Predictions of a model fitted to DFT (not calculations):

- Mn7Ge22Te29Se4 in R3, neutral Te vacancy, Te-rich: ML-r2SCAN+rVV10 formation enthalpy 1.7 eV
- tetragonal BaLa2In2Se7 in #75, neutral In vacancy, indium-rich environment: ML-r2SCAN+rVV10 formation enthalpy 3.4 eV
- trigonal Y21Bi3B4O48 in #164, neutral Y vacancy, yttrium-rich environment: ML-r²SCAN formation enthalpy 12.6 eV
- monoclinic Na3LaAc2S6 in #12, neutral S vacancy, sulfur-rich environment: ML-r2SCAN+rVV10 formation enthalpy 5.2 eV
- LiCu7O12 in Im-3, neutral O vacancy, O-rich: ML-r²SCAN formation enthalpy 0.4 eV
- monoclinic HgSnS3 in #11, neutral S vacancy, sulfur-rich environment: ML-HSE06+D3 formation enthalpy 1.1 eV
- orthorhombic SrZrO3 in #74, neutral Zr vacancy, zirconium-rich environment: ML-r²SCAN formation enthalpy 16.2 eV
- trigonal Zr23ScCu3C9N4 in #164, neutral C vacancy, carbon-rich environment: ML-r²SCAN formation enthalpy 2.4 eV
- tetragonal CaNb2Au2 in #139, neutral Nb vacancy, niobium-rich environment: ML-r²SCAN formation enthalpy 1.6 eV
- monoclinic NaCd2InS4 in #8, neutral S vacancy, sulfur-rich environment: ML-HSE formation enthalpy 2.0 eV
- monoclinic Co3(C2O4)(SeO3)2 in #12, neutral C vacancy, carbon-rich environment: ML-r2SCAN+rVV10 formation enthalpy 4.9 eV
- tetragonal V15B8Sb4Pd5 in #140, neutral vanadium vacancy, vanadium-rich environment: ML-r²SCAN formation enthalpy 2.0 eV
- orthorhombic ThCu2Si in #62, neutral Th vacancy, thorium-rich environment: ML-r²SCAN formation enthalpy 3.5 eV
- tetragonal Sc3NiTi2 in #123, neutral Ni vacancy, nickel-rich environment: ML-r²SCAN formation enthalpy 1.5 eV
- tetragonal LaPd2Ge2 in #129, neutral La vacancy, lanthanum-rich environment: ML-r²SCAN formation enthalpy 4.7 eV
- monoclinic Ca4ScAlBi4O14 in #14, neutral O vacancy, oxygen-rich environment: ML-r²SCAN formation enthalpy 1.5 eV